Machine-learning estimates, not calculations

Q: What does surrogate HSE06 give for Al on Zn's site next to Ba on Zn's site in wurtzite ZnO in P63mc?
A: The energy gain upon Al_Zn(+1) + Ba_Zn(0) → Al_Zn–Ba_Zn(+1) is 0.14 eV.

Task: estimate the ML-r2SCAN result for In migration by the interstitial mechanism in HfO2 in P21/c (monoclinic, charge +3).
Answer: diffusion barrier 2.51 eV

Task: estimate the ML-HSE06 result for a Cl_i interstitial paired with a hydrogen interstitial in bulk hexagonal BN.
Answer: fixed-charge binding energy (q = 0) 2.96 eV

Task: estimate the ML-estimated HSE06 result for Te substituting for C adjacent to the Si monovacancy in 4H-SiC in P63mc.
Answer: complex binding energy with E_F at the valence band's top 3.38 eV

Q: What does estimated HSE06 give for Y on the Cd sublattice paired with a vacancy left by a missing Te atom at nearest-neighbour distance in zinc-blende CdTe?
A: The binding energy of the pair in charge state +1 is 0.34 eV.

Q: What does surrogate HSE06 give for a complex of the C_O substitutional defect and one Cr atom in an interstitial position at nearest-neighbour separation in α-Al2O3?
A: The binding energy for all-neutral constituents is 4.24 eV.

Q: What does ML-estimated HSE06 give for the Fe_i defect directly beside the Y_Si substitutional defect in α-quartz SiO2 (remark: shallow levels aren't counted)?
A: The depth of the +1/0 level below the CBM is 4.89 eV.

Task: estimate the ML-HSE06 result for a single C atom replacing N as a nearest neighbour of the Y_Si substitutional defect in β-Si3N4.
Answer: complex binding energy, C_N(+1) + Y_Si(0) → C_N–Y_Si(+1) 0.86 eV